Learned estimates of DFT results for real and hypothetical materials (not calculations)

ML-hybrid DFT (HSE06) run on L-Mg2NF, N-site O (remark: further charges may be stable) finished: transition level ε(+/0) measured from the VBM = 3.61 eV
ML-hybrid DFT (HSE06) run on Y16Fe3Ni2Ir3 [Immm] finished: estimated band gap E_g = 0.00 eV